Rh₃Ca(111) surface (space group Pm-3m); ML-RPBE; DFT-RPBE OH adsorption energy: -0.46 eV
SiRu₄Zn₃(110) surface (space group C222₁); ML-RPBE; RPBE adsorption energy of H: -0.48 eV